Estimates, from a fitted model

# ML-estimated C44 [GPa]; ML-estimated thermal conductivity [W/(m K)]; ML-estimated coefficient of thermal expansion [10⁻⁶/K]; ML-estimated incompressibility [GPa]
BaAg<sub>2</sub>O<sub>2</sub>: 16.9, 1.1, 12, 67
O<sub>0.96</sub>Se<sub>0.04</sub>: 3.41, 1.9, 37, 7.9
Ga<sub>0.96</sub>Cu<sub>0.04</sub>: 31.6, 45, 18, 64
NiAlBa: 14.4, 12, 16, 33.9
Ti<sub>0.08</sub>Hf<sub>0.92</sub>C<sub>0.98</sub>: 181, 31, 7.4, 242
CeIn: 33.8, 6.4, 14, 52
Al<sub>0.8</sub>Co<sub>6.17</sub>Fe<sub>0.15</sub>W<sub>0.88</sub>: 160, 19, 11, 213
Mn2Si3C2: 91, 11, 10, 153
Ba<sub>1.89</sub>Co<sub>1.11</sub>MoO<sub>6</sub>: 86, 2.7, 12, 135
Nb<sub>0.8</sub>Ti<sub>0.2</sub>N: 137, 41, 7.4, 299
SbTe: 27.5, 1.0, 17, 38.0
RbGe<sub>2</sub>: 14.5, 5.7, 27, 26.0
Zr3Ru2S2O16: 47.1, 3.6, 1.5, 91
Br<sub>6</sub>GdINa<sub>4</sub>: 8.4, 0.68, 31, 18.2
Pt<sub>7</sub>Zr<sub>3</sub>: 84, 13, 9, 207
Fe<sub>2</sub>NdP<sub>20</sub>: 55, 4.3, 9, 83
Ti<sub>0.12</sub>Ni<sub>0.88</sub>: 114, 43, 12, 195
CuIn: 40.1, 78, 19, 81
CuPtCl6: 11.8, 1.6, 23, 22.0
Ca5CdSiH7P3: 29.6, 1.8, 15, 46.7
Mn<sub>0.98</sub>Mg<sub>0.01</sub>Ca<sub>0.01</sub>C<sub>0.95</sub>Ti<sub>0.05</sub>O<sub>3</sub>: 41.7, 4.1, 12, 111
Cd<sub>5</sub>Tm<sub>4</sub>Se<sub>3</sub>S<sub>8</sub>: 20.1, 2.1, 7.8, 58
CsCeO2: 25.7, 1.7, 15, 63
Co<sub>2</sub>KICl<sub>4</sub>: 5.8, 1.0, 25, 15.8